Estimates from a network trained on simulations.

When the Cu(111)/Y2SiO5(001) interface is calculated with ML-r²SCAN+rVV10 (remark: this method failed a lab check), the work of separation is 0.9 J/m².

When Pt(111) on Ta-ended Ta2N(0001) (ε-Fe2N structure) is calculated with ML-r²SCAN+rVV10 (remark: this method failed a lab check), the work of separation is 6.2 J/m².

When the Rh(111)/Sn-terminated Zr2SnC(0001) interface is calculated with ML-r²SCAN+rVV10 (remark: this method failed a lab check), the work of separation is 3.9 J/m².

When Na(110) on LiCl(110) (rock salt structure) is calculated with ML-r²SCAN+rVV10 (remark: this method failed a lab check), the work of separation is 0.3 J/m².

We ran ML-r²SCAN+rVV10 on the Cu(001)/O-terminated PdCoO2(0001) interface (remark: this method failed a lab check) and found that its work of separation is 3.0 J/m².

When the Co(0001)/polar orthorhombic hafnia-type HfO2(100) interface is calculated with ML-r²SCAN+rVV10 (remark: this method failed a lab check), the work of separation is 1.5 J/m².

When the Ag(001)/BaWO4(101) interface is calculated with ML-r²SCAN+rVV10 (remark: this method failed a lab check), the work of separation is 0.4 J/m².

We ran ML-r²SCAN+rVV10 on the Mo(110)/LaGaO3(100) interface (remark: this method failed a lab check) and found that its work of separation is 2.3 J/m².

When the Sr(001)/LiGaO2(100) interface is calculated with ML-r²SCAN+rVV10 (remark: this method failed a lab check), the work of separation is 2.0 J/m².

When the TiN(001)/NbB(010) interface is calculated with ML-r²SCAN+rVV10 (remark: this method failed a lab check), the work of separation is 2.8 J/m².

When Au(111) on CaZrO3(001) (orthorhombic perovskite structure) is calculated with ML-r²SCAN+rVV10 (remark: this method failed a lab check), the work of separation is 0.8 J/m².

When the Re(0001)/LiGaO2(010) interface is calculated with ML-r²SCAN+rVV10 (remark: this method failed a lab check), the work of separation is 1.7 J/m².